compound & symmetry & method & hole mass (along c) [m_e] \\
\hline
Cd$_2$Cs$_3$GeBr$_9$ & P-3m1, No. 164 & ML-r²SCAN+rVV10 & 0.77 \\
NaCu$_4$V$_3$O$_{12}$ & C2/c, No. 15 & ML-r2SCAN & 5.9 \\
C$_2$H$_{10}$As$_2$Cl$_2$O$_4$ & P2$_1$/c, No. 14 & ML-r²SCAN+rVV10 & 2.00 \\
RbCs$_2$Br$_3$ & P-3m1, No. 164 & ML-r²SCAN+rVV10 & 4.3 \\
InNSe & P2$_1$/c, No. 14 & ML-r²SCAN+rVV10 & 0.95 \\
BiMg2SbO6 & Cmcm & ML-r2SCAN & 2.45 \\
Tl$_4$RbBr$_2$I$_3$ & Immm, No. 71 & ML-r²SCAN+rVV10 & 1.14 \\
CrRbGeCl$_6$ & P312, No. 149 & ML-r²SCAN+U+rVV10 & 32 \\
SrPuF6 & P-31m & ML-r2SCAN & 20.8 \\
Tl$_2$Ge$_2$O$_7$ & C2/m, No. 12 & ML-r2SCAN & 2.73 \\
Co$_3$Sb$_4$O$_6$F$_6$ & R3, No. 146 & ML-r²SCAN+U & 16.2 \\
Au$_2$PtCd$_2$Na$_2$Br$_2$F$_{20}$ & P-1, No. 2 & ML-r2SCAN & 11.3 \\
ErTeO$_3$Cl & Pnma, No. 62 & ML-r2SCAN & 4.3 \\
NaGaS$_2$O$_8$ & P-3m1, No. 164 & ML-r2SCAN & 8.0 \\
Sb$_2$PdZrO$_6$ & C2, No. 5 & ML-r2SCAN & 1.52 \\
HfHgBr$_6$ & P-31c, No. 163 & ML-r²SCAN+U+rVV10 & 3.1 \\
Ga$_2$KYCl$_6$ & R3, No. 146 & ML-r²SCAN+rVV10 & 3.4 \\
ThAsH & P-6m2, No. 187 & ML-r2SCAN & 0.52 \\
K$_2$HoWO$_8$P & Ibca, No. 73 & ML-r2SCAN & 17.8 \\
CuDyOSe & P4/nmm, No. 129 & ML-r2SCAN & 2.55 \\
TiGa$_2$ZnO$_6$ & Imm2, No. 44 & ML-r2SCAN & 4.0 \\
GaBaGeH & P2/m, No. 10 & ML-r2SCAN & 0.98 \\
Ra2MgAs2 & Cmc21 & ML-r²SCAN+rVV10 & 1.10 \\
N$_6$H$_5$F & Cmce, No. 64 & ML-r²SCAN+rVV10 & 4.4 \\